Estimates, from a fitted model

For each compound: ML-estimated average atomic volume [Å³]; ML-estimated enthalpy of formation [eV atom⁻¹]; ML-estimated Young's modulus E [GPa]
CeV₂TeO₉, 14.30, -2.5, 81
K₂H₂PtC₄N₄O, 16.31, -0.33, 18.2
ZrMnGaFe, 15.13, -0.40, 171
Sr₃Zr₉Cu₅Te₂₆, 28.7, -1.0, 51
Ga₆Cd₂H₄N₅Cl₃, 15.18, -0.61, 66
KIn₅S₆, 24.9, -0.8, 43.8
K₃Sb₃Si₂O₁₃, 13.69, -2.2, 140
Cs₂Tc₃Se₄Cl₃, 28.7, -1.0, 25.1
TmAl2Ga2, 18.69, -0.44, 96
Mn₅As₃O₁₂F, 12.55, -1.9, 97
Na₄ZnAs₂, 27.1, -0.51, 30.0
NaH₂IO₅, 11.47, -0.9, 49.2
MnFe₂Cu₂B₂O₁₀, 9.97, -1.8, 146
Cs₂Li₁₄Nd₃S₁₄, 20.4, -1.7, 66
Mn₇Fe₄Si₅, 11.67, -0.31, 239
Tb₃Co₂Ag₄, 19.95, -0.23, 86